Estimates, from a fitted model

# ML-estimated volume per atom [Å^3]; ML-estimated formation energy [eV/atom]
UCu$_{3}$ (Pm-3m): 15.6 -0.01
PuTeWO$_{7}$ (P2$_{1}$/c): 13.8 -2.27
ThBr3O8: 16.5 -0.85
ThPtN: 17.7 -1.57
Sr$_{2}$MnUO$_{6}$: 14.1 -3.14
U$_{2}$GeH$_{4}$O$_{10}$: 12.8 -2.24
K$_{2}$V$_{4}$UO$_{4}$: 14.3 -1.89
CsV2UO9: 17.2 -2.72
Np$_{3}$Zn$_{22}$: 16.5 -0.21
K$_{2}$NpF$_{6}$: 15.5 -3.63
ThO$_{2}$Si (Fm-3m): 15.5 -2.98
UMoH6O3F6: 10.7 -2.11
CsAgUTe$_{3}$: 35 -0.96
KUF$_{5}$: 15.7 -3.79
ThAs$_{2}$TeO$_{9}$: 14.5 -2.02
Th3V2Ga3 (P63/mcm): 22 -0.43
BaThS$_{3}$ (Pnma): 27 -2.35